Machine-learning estimates, not calculations

Calculations on cubic FeNi$_{3}$(111) on a trigonal SrMg$_{2}$Sb$_{2}$(10$\bar{1}$1) substrate with estimated r2SCAN+rVV10 (remark: this method failed a lab check: work of separation) yield an interface separation energy of 1.67 J m-2.
With estimated r2SCAN+rVV10, we obtain for FeB-type zirconium monogermanide (001) on an α-Al(110) substrate an interface separation energy of 1.91 J m-2.
Calculations on cubic titanium nitride (100) on a body-centered cubic potassium(100) substrate with estimated r2SCAN+rVV10 yield an interface separation energy of 0.4 J m-2.
Calculations on P-6m2 WC(11-20) on R-3 MgTiO3(0001) with estimated r2SCAN+rVV10 (remark: this method failed a lab check: work of separation) yield an interface separation energy of 1.66 J m-2.
Calculations on Pn-3m SiC2N4(111) on R-3c TeO3(0001) with estimated r2SCAN+rVV10 yield an interface separation energy of 1.59 J m-2.
With estimated r2SCAN+rVV10, we obtain for cubic lead telluride (100) on a monoclinic CuNbO$_{3}$(110) substrate an interface separation energy of 0.62 J m-2.
With estimated r2SCAN+rVV10, we obtain for cubic LaNi$_{2}$(100) on a rutile-type iridium oxide (110) substrate an interface separation energy of 3.73 J m-2.
Calculations on hexagonal YCu$_{5}$(10$\bar{1}$0) on a body-centered cubic sodium(100) substrate with estimated r2SCAN+rVV10 yield an interface separation energy of 1.22 J m-2.
With estimated r2SCAN+rVV10, we obtain for kesterite-type Cu$_{2}$ZnGeTe$_{4}$(100) on a cubic sodium bromide (100) substrate an interface separation energy of 0.17 J m-2.
Calculations on hexagonal chromium aluminum carbide (0001) on an inverse perovskite Ti$_{3}$InN(100) substrate with estimated r2SCAN+rVV10 yield an interface separation energy of 4.41 J m-2.
Calculations on monoclinic lanthanum tantalate (001) on a cubic zinc sulfide (110) substrate with estimated r2SCAN+rVV10 yield an interface separation energy of 0.86 J m-2.
Calculations on wolframite-type zinc tungstate (010) on a trigonal calcium metaantimonate (11$\bar{2}$0) substrate with estimated r2SCAN+rVV10 yield an interface separation energy of 1.39 J m-2.
Calculations on rhombohedral zinc carbonate (10$\bar{1}$4) on a rhombohedral aluminum fluoride (01$\bar{1}$2) substrate with estimated r2SCAN+rVV10 yield an interface separation energy of 0.79 J m-2.
Calculations on hexagonal samarium(0001) on a cubic boron nitride (110) substrate with estimated r2SCAN+rVV10 (remark: this method failed a lab check: work of separation) yield an interface separation energy of 1.91 J m-2.
Calculations on cubic zirconium dodecaboride (110) on a cubic scandium dodecaboride (110) substrate with estimated r2SCAN+rVV10 yield an interface separation energy of 6.21 J m-2.
Calculations on cubic zinc aluminate (100) on a palmierite-type barium orthovanadate (01$\bar{1}$5) substrate with estimated r2SCAN+rVV10 yield an interface separation energy of 1.45 J m-2.
Calculations on C2/m MnPS3(001) on I-42d MgGeP2(100) with estimated r2SCAN+rVV10 yield an interface separation energy of 0.23 J m-2.
With estimated r2SCAN+rVV10, we obtain for Pnma YAlO3(001) on F-43m InP(110) an interface separation energy of 0.87 J m-2.
Calculations on Cmmm BiTi8O7(010) on R-3c AlF3(11-20) with estimated r2SCAN+rVV10 (remark: this method failed a lab check: work of separation) yield an interface separation energy of 0.96 J m-2.
With estimated r2SCAN+rVV10, we obtain for cerium(111) deposited on Sr-terminated cubic perovskite-type SrVO$_{3}$(001) (remark: this method has passed no lab check, and failed one on pairs that react) a work of interfacial separation per unit area of 1.53 J m-2.
With estimated r2SCAN+rVV10, we obtain for C11b TaNi$_{2}$(001) on a rhombohedral thallium antimony telluride (0001) substrate (remark: this method failed a lab check: work of separation) an interface separation energy of 1.88 J m-2.
Calculations on P63/m Nb3S4(10-10) on P63/mmc Re(10-10) with estimated r2SCAN+rVV10 yield an interface separation energy of 2.33 J m-2.
With estimated r2SCAN+rVV10, we obtain for hexagonal zirconium(0001) on a hexagonal titanium(10$\bar{1}$1) substrate an interface separation energy of 3.92 J m-2.
With estimated r2SCAN+rVV10, we obtain for A15 Nb$_{3}$Te(111) on a cubic gallium phosphide (111)B substrate (remark: this method failed a lab check: work of separation) an interface separation energy of 3.17 J m-2.
With estimated r2SCAN+rVV10, we obtain for C2/m TaSb2(001) on P3221 SiO2(10-10) (remark: this method failed a lab check: work of separation) an interface separation energy of 3 J m-2.
Calculations on cubic zirconia(110) on a monoclinic yttrium tantalate (001) substrate with estimated r2SCAN+rVV10 yield an interface separation energy of 1.74 J m-2.
Calculations on cubic lanthanum nitride (100) on a cubic strontium titanate (100) substrate with estimated r2SCAN+rVV10 yield an interface separation energy of 3.56 J m-2.
Calculations on hexagonal vanadium aluminum carbide (0001) on a rhombohedral Bi$_{2}$Te$_{2}$S(0001) substrate with estimated r2SCAN+rVV10 (remark: this method failed a lab check: work of separation) yield an interface separation energy of 1.73 J m-2.
With estimated r2SCAN+rVV10, we obtain for hexagonal Ru$_{2}$B$_{3}$(10$\bar{1}$2) on a tetragonal tin(101) substrate an interface separation energy of 2.6 J m-2.
With estimated r2SCAN+rVV10, we obtain for body-centered cubic niobium(110) on a hexagonal Hf$_{5}$Al$_{3}$N(0001) substrate an interface separation energy of 4.04 J m-2.
Calculations on cubic magnesium ditelluride (100) on a matlockite-type barium hydride bromide (001) substrate with estimated r2SCAN+rVV10 yield an interface separation energy of 0.21 J m-2.
With estimated r2SCAN+rVV10, we obtain for rhombohedral iridium trifluoride (01$\bar{1}$2) on a trigonal aluminum phosphate (10$\bar{1}$0) substrate an interface separation energy of 1.57 J m-2.